Estimated by a model fitted to DFT

The Vac_Ga-Vac_Ga complex in beta-Ga2O3 was studied in ML-hybrid DFT (HSE06), where its complex binding energy (positive means attraction) for Vac_Ga⁻ + Vac_Ga⁻ ⇌ (Vac_Ga-Vac_Ga)²⁻ equals 0.62 eV. Pt on Si's site next to Sc on Si's site in 4H-SiC (P63mc) was studied in surrogate hybrid DFT (HSE06), where its complex binding energy (positive means attraction) for Pt_Si⁰ + Sc_Si⁰ ⇌ (Pt_Si-Sc_Si)⁰ equals 0.57 eV.